Estimates for ideal, clean interfaces

{"formula": "NiSb2(010) [Pnnm]/K2Se3(010) [Cmc21]", "xc": "ML-estimated r²SCAN+rVV10", "remark": "this method failed a lab check: work of separation", "work of separation (WoS) [J/m²]": 0.46}
{"formula": "ThRh3(110) [Pm-3m]/FeAl3Si2(001) [Pbcn]", "xc": "ML-estimated r²SCAN+rVV10", "work of separation (WoS) [J/m²]": 4.96}
{"formula": "NbP(101) [I41md]/ZrSe2(0001) [P-3m1]", "xc": "ML-estimated r²SCAN+rVV10", "remark": "this method failed a lab check: work of separation", "work of separation (WoS) [J/m²]": 0.5}
{"formula": "V(110) [Im-3m]/Nb3Au(111) [Pm-3n]", "xc": "ML-estimated r²SCAN+rVV10", "work of separation (WoS) [J/m²]": 4.34}
{"formula": "Zr2Si(001) [I4/mcm]/WSi2(001) [I4/mmm]", "xc": "ML-estimated r²SCAN+rVV10", "work of separation (WoS) [J/m²]": 4.39}
{"formula": "Nb(110) [Im-3m]/Cr2AlC(10-10) [P63/mmc]", "xc": "ML-estimated r²SCAN+rVV10", "work of separation (WoS) [J/m²]": 3.46}
{"formula": "Fm-3m Pt(100) on Fm-3m Mg2Si(111)", "xc": "ML-estimated r²SCAN+rVV10", "remark": "this method failed a lab check: work of separation", "work of separation (WoS) [J/m²]": 3.51}
{"formula": "BaSnO3(100) [Pm-3m]/LaAsTe(001) [Pnma]", "xc": "ML-estimated r²SCAN+rVV10", "work of separation (WoS) [J/m²]": 1.82}
{"formula": "I4/mmm TiGa3(112) on R-3c CaCO3(10-14)", "xc": "ML-estimated r²SCAN+rVV10", "remark": "this method failed a lab check: work of separation", "work of separation (WoS) [J/m²]": 0.66}
{"formula": "PrMg(100) [Pm-3m]/LaZn(111) [Pm-3m]", "xc": "ML-estimated r²SCAN+rVV10", "work of separation (WoS) [J/m²]": 1.93}
{"formula": "Sr3P2O8(0001) [R-3m]/Te2O5(001) [P21]", "xc": "ML-estimated r²SCAN+rVV10", "work of separation (WoS) [J/m²]": 0.56}
{"formula": "HoRh(110) [Pm-3m]/TaS2(0001) [P63/mmc]", "xc": "ML-estimated r²SCAN+rVV10", "work of separation (WoS) [J/m²]": 2.23}
{"formula": "Ti2AlN(10-10) [P63/mmc]/TbPO4(100) [I41/amd]", "xc": "ML-estimated r²SCAN+rVV10", "remark": "this method failed a lab check: work of separation", "work of separation (WoS) [J/m²]": 0.79}
{"formula": "NdS(100) [Fm-3m]/LuPO4(110) [I41/amd]", "xc": "ML-estimated r²SCAN+rVV10", "remark": "this method failed a lab check: work of separation", "work of separation (WoS) [J/m²]": 0.84}
{"formula": "B13C2(0001) [R-3m]/TiAlN2(001) [P4/mmm] [rock salt (100)]", "xc": "ML-estimated r²SCAN+rVV10", "work of separation (WoS) [J/m²]": 2.68}
{"formula": "TaB2(0001) [P6/mmm]/LaNi2(100) [Fd-3m]", "xc": "ML-estimated r²SCAN+rVV10", "work of separation (WoS) [J/m²]": 4.05}
{"formula": "Pmmn Ag3Sn(100) on Pnma CaZrO3(001)", "xc": "ML-estimated r²SCAN+rVV10", "remark": "this method failed a lab check: work of separation", "work of separation (WoS) [J/m²]": 0.7}
{"formula": "Ir2Si(001) [Pnma]/Nb3Au(100) [Pm-3n]", "xc": "ML-estimated r²SCAN+rVV10", "work of separation (WoS) [J/m²]": 4.66}
{"formula": "VIr3(100) [Pm-3m]/MgO(100) [Fm-3m]", "xc": "ML-estimated r²SCAN+rVV10", "remark": "this method failed a lab check: work of separation", "work of separation (WoS) [J/m²]": 1.2}
{"formula": "MoN(10-10) [P63mc]/YSi(111) [Cmcm]", "xc": "ML-estimated r²SCAN+rVV10", "work of separation (WoS) [J/m²]": 2.84}
{"formula": "Na3Sb(10-10) [P63/mmc]/CsCuO(100) [Cmcm]", "xc": "ML-estimated r²SCAN+rVV10", "work of separation (WoS) [J/m²]": 0.44}
{"formula": "MoB(001) [I41/amd]/SrNb4O6(001) [P4/mmm]", "xc": "ML-estimated r²SCAN+rVV10", "work of separation (WoS) [J/m²]": 1.45}
{"formula": "KMnF3(100) [Pm-3m]/CdS(100) [F-43m]", "xc": "ML-estimated r²SCAN+rVV10", "work of separation (WoS) [J/m²]": 0.91}
{"formula": "Pnnm FeP2(101) on I4/mmm KrF2(101)", "xc": "ML-estimated r²SCAN+rVV10", "work of separation (WoS) [J/m²]": 3.53}
{"formula": "InS(010) [Pnnm]/SrNiF6(11-20) [R-3m]", "xc": "ML-estimated r²SCAN+rVV10", "work of separation (WoS) [J/m²]": 0.81}
{"formula": "YB4(100) [P4/mbm]/WB2(0001) [P63/mmc]", "xc": "ML-estimated r²SCAN+rVV10", "work of separation (WoS) [J/m²]": 3.25}
{"formula": "C49-type TiSi2(111)–Pd(111) interface", "xc": "ML-estimated r²SCAN+rVV10", "remark": "this method has passed no lab check, and failed one on pairs that react", "interfacial cleavage energy [J/m²]": 4.1}
{"formula": "Pm-3m YbHg(110) on C2/m CuAl(001)", "xc": "ML-estimated r²SCAN+rVV10", "work of separation (WoS) [J/m²]": 2.47}
{"formula": "I41/amd Mo2N(001) on P-6m2 WC(10-10)", "xc": "ML-estimated r²SCAN+rVV10", "work of separation (WoS) [J/m²]": 4.23}
{"formula": "Ag2BaSnS4(010) [I222]/LaOF(101) [P4/nmm]", "xc": "ML-estimated r²SCAN+rVV10", "work of separation (WoS) [J/m²]": 0.53}
{"formula": "GeS(100) [Pnma]/CsS(011) [Immm]", "xc": "ML-estimated r²SCAN+rVV10", "work of separation (WoS) [J/m²]": 0.26}
{"formula": "Fm-3m ScSe(100) on P42/mnm CoGa3(100)", "xc": "ML-estimated r²SCAN+rVV10", "work of separation (WoS) [J/m²]": 1.39}